Estimates, from a fitted model

Columns: ML-estimated total thermal conductivity [W/mK]; ML-estimated average atomic volume [Å³]; ML-estimated Debye temperature θ_D [K]
Mg2Ge0.34Si0.66 is 4.0 21 530
Ba4Se10Zr3 is 0.68 29 230
Ag3GeP7 (P21/m) is 1.5 19.3 320
AsS7Yb3 is 1.2 22 260
Al2B2.85As0.15HS8 is 3.0 19.8 310
C2F2Mg5O8 is 4.5 10.1 640
AlEu3Sb3 (P21/c) is 1.3 32 200
PTaTe3 is 1.4 27 180
In0.2Ge0.8Te is 1.0 28 190
Zr3Ni3Ag4 is 17 16.4 290
ZnAlBi2 is 5.8 31 180
F3NZn3 is 3.0 11.5 430
KPb2Br5 is 0.39 31 120
Ca3GaP3 is 2.5 23 380
LaSSb3 is 10 28 230
GaOSbSe2 is 1.4 24 190